# A fitted model's guesses for known or invented materials (not calculations)

We ran ML-r2SCAN meta-GGA on amorphous Zr56Si44 oxide (remark: a learned potential made the glass) and found that its static dielectric constant is 12.2.
When the a-SiO₂/a-HfO₂ interface with ThO_x interlayer (Th dose 10.9×10¹⁴ cm⁻²) is calculated with ML-r2SCAN meta-GGA (remark: a learned potential made the glass; this method failed a lab check; the HfO2 is largely crystalline), the gate threshold voltage shift is -0.413 V.
We ran ML-r2SCAN meta-GGA on Sr₂AlGa₅CuGe₂ in Pca2₁ and found that its estimated band gap is 0.00 eV.
We ran ML-r²SCAN with HSE06 band edges on the F_O defect in LaB₃O₆ in C2/c (defect formation energy minimized over growth conditions) (remark: further charges may be stable) and found that its formation energy (EF = Eg/2) is 0.86 eV.
When the (303̄2) face of Cu₂As in P6̄2m is calculated with ML-r2SCAN meta-GGA, the E_vac − EF is 4.80 eV.
We ran ML-r2SCAN meta-GGA on amorphous aluminum silicon boron oxide (Al₀.₇₃Si₀.₁₄B₀.₁₃O₁.₅₇) (remark: a learned potential made the glass) and found that its static dielectric constant is 7.17.
When I4/mcm Fe2B(001) on P63mc PbI2(0001) [4H polytype] is calculated with ML-r²SCAN+rVV10 with HSE06 band edges (remark: this method failed a lab check), the n-type Schottky barrier is 0.04 eV.
We ran ML-r2SCAN meta-GGA on amorphous S oxynitride with 40% N (remark: a learned potential made the glass) and found that its estimated band gap Eg including band-tail states is 2.82 eV.
When S vacancy in Ba3Zr2S7 in I4/mmm (in the growth that favours it most) is calculated with ML-r²SCAN with HSE06 band edges (remark: further charges may be stable), the formation energy (EF = Eg/2) is -1.16 eV.
When crystalline Tc₃Os in contact with Al₂O₃ is calculated with ML-r2SCAN meta-GGA (remark: a learned potential made the glass), the work of adhesion Wad for rigid separation is 1.81 J/m^2.
When the MoNi₄–SiGe(110) interface is calculated with ML-r²SCAN with HSE06 band edges (remark: this method failed a lab check), the n-type Schottky barrier is 0.71 eV.
When amorphous C55Hf45 oxide is calculated with ML-r2SCAN meta-GGA (remark: a learned potential made the glass), the static dielectric constant is 9.7.
We ran ML-r2SCAN meta-GGA on Li7VAs4 in P42/nmc and found that its estimated band gap is 0.76 eV.
We ran ML-r²SCAN+rVV10 on amorphous Pt70Pb30 oxide (remark: a learned potential made the glass) and found that its Young's modulus is 50.0 GPa.
When tetragonal LaCuOS(102) on an orthorhombic BaZnOS(010) substrate is calculated with ML-r²SCAN+rVV10 with HSE06 band edges, the valence band lineup (LaCuOS measured from BaZnOS) is 1.61 eV.
We ran ML-r2SCAN meta-GGA on the V_Tl× defect in TlAcMo₂O₈ in I4̄ (Tl-rich growth conditions) and found that its E_form is 2.15 eV.